A fitted model's guesses for possibly hypothetical materials.

At the ML-r²SCAN+rVV10 level, monoclinic Hg(HF2)F·H2O (P2_1/m) shows an electron effective mass m* of 0.56 m_e.